Predictions of a model fitted to DFT (not simulated directly):

When rhombohedral Pd9 Pt2 Sr8 Y4 in #166 is calculated with ML-r2SCAN, the cohesive energy is 4.18 eV/atom.
We ran ML-r2SCAN on monoclinic As4 Cd1 La1 in #5 and found that its cohesive energy is 3.34 eV/atom.
We ran ML-r2SCAN on cubic Mg2 N1 Nb3 in #213 and found that its cohesive energy is 5.11 eV/atom.
We ran ML-r2SCAN+rVV10 on La2ScSi14Ni7Sb10 in C2/m and found that its cohesive energy is 4.54 eV/atom.
When orthorhombic Ir1 Ni2 Re3 in #51 is calculated with ML-r2SCAN, the cohesive energy is 6.65 eV/atom.
We ran ML-r2SCAN on tetragonal Co1 Mn1 Si2 Zr1 in #119 and found that its cohesive energy is 5.22 eV/atom.
We ran ML-r2SCAN on orthorhombic Ni2 Sc6 Zn1 in #71 and found that its cohesive energy is 4.17 eV/atom.
We ran ML-r2SCAN on orthorhombic As2 Bi1 Ca1 Cr1 S5 in #40 and found that its cohesive energy is 3.62 eV/atom.